Surrogate-model predictions

Al(001) on MoC(10−11) (tungsten carbide structure) / surrogate r²SCAN+rVV10 (remark: this method has passed no lab check, and failed one on pairs that react) / interface separation energy 3.36 J m-2
P6/mmm NbAu₂(101̄0) on a Fm3̄m CaO(100) substrate / surrogate r²SCAN+rVV10 (remark: this method failed a lab check: work of separation) / work of separation per unit area 1.37 J m-2
P6̄m2 MoP(101̄0) on an I4/mmm WSi₂(001) substrate / surrogate r²SCAN+rVV10 / work of separation per unit area 3.22 J m-2
Cmcm BaPd(010) on a P4̄m2 HgCdTe₂(001) [zincblende (100)] substrate / surrogate r²SCAN+rVV10 (remark: this method failed a lab check: work of separation) / work of separation per unit area 1.47 J m-2
Fm3̄m Co₂MnSi(110) on an I4mm Pb₂ZrTiO₆(110) [perovskite (100)] substrate / surrogate r²SCAN+rVV10 (remark: this method failed a lab check: work of separation) / work of separation per unit area 1.44 J m-2
P-3m1 Sc2C(01-11) on Fddd SrN6(011) / surrogate r²SCAN+rVV10 (remark: this method failed a lab check: work of separation) / work of separation per unit area 1.46 J m-2
P-6m2 ZrTe(10-11) on Pm-3m MgAu(110) / surrogate r²SCAN+rVV10 / work of separation per unit area 1.84 J m-2
I4₁/a SrWO₄(112) on a R3̄m RbDyO₂(101̄4) substrate / surrogate r²SCAN+rVV10 / work of separation per unit area 0.84 J m-2
Fm3̄m Ac(110) on a Fm3̄m ZrB₁₂(100) substrate / surrogate r²SCAN+rVV10 / work of separation per unit area 2.65 J m-2
Be(0001) on Nb2C(01−12) (anti-CdI2 structure) / surrogate r²SCAN+rVV10 (remark: this method has passed no lab check, and failed one on pairs that react) / interface separation energy 3.2 J m-2
C2/m Zn₂V₂O₇(021) on a F4̄3m CuCl(110) substrate / surrogate r²SCAN+rVV10 / work of separation per unit area 0.5 J m-2
P4₂/mnm Bi₂MgO₆(110) on a Pm3̄m CsPbF₃(110) substrate / surrogate r²SCAN+rVV10 / work of separation per unit area 1.23 J m-2
Pbcn Mo₂C(010) on a P3̄m1 Hf₂N₂S(011̄1) substrate / surrogate r²SCAN+rVV10 (remark: this method failed a lab check: work of separation) / work of separation per unit area 2.73 J m-2
Pm3̄m TbMg(111) on a R3̄ CaMgC₂O₆(101̄1) substrate / surrogate r²SCAN+rVV10 (remark: this method failed a lab check: work of separation) / work of separation per unit area 0.98 J m-2
F4̄3m AlAs(100) on a P4/nmm PrOI(001) substrate / surrogate r²SCAN+rVV10 / work of separation per unit area 0.43 J m-2
Fm3̄m Pd(111) on a Pm3̄m HoRh(110) substrate / surrogate r²SCAN+rVV10 / work of separation per unit area 3.81 J m-2
P6₂22 NbSi₂(101̄1) on a Fm3̄m Rh(111) substrate / surrogate r²SCAN+rVV10 / work of separation per unit area 4.74 J m-2
I4/m Ti5Se4(110) on Immm Nb3B4(001) / surrogate r²SCAN+rVV10 / work of separation per unit area 2.56 J m-2
Fm3̄m PtSn₂(111) on a Pm3̄m Fe₄N(110) substrate / surrogate r²SCAN+rVV10 / work of separation per unit area 2.3 J m-2
Pm3̄m BaNbO₃(110) on an I4̄2d CuAlSe₂(101) substrate / surrogate r²SCAN+rVV10 (remark: this method failed a lab check: work of separation) / work of separation per unit area 1.02 J m-2
P3̄m1 Ta₂C(0001) on a Pna2₁ ZnGeN₂(100) substrate / surrogate r²SCAN+rVV10 (remark: this method failed a lab check: work of separation) / work of separation per unit area 4.09 J m-2
R3̄c Zr₃O(101̄1) on a P4/nmm ZrSiS(001) substrate / surrogate r²SCAN+rVV10 / work of separation per unit area 2.03 J m-2
P6̄m2 MoC(112̄0) on a R3̄ SbI₃(0001) substrate / surrogate r²SCAN+rVV10 (remark: this method failed a lab check: work of separation) / work of separation per unit area 1.12 J m-2
P6̄m2 MoP(101̄0) on an Im3̄m W(100) substrate / surrogate r²SCAN+rVV10 / work of separation per unit area 5.64 J m-2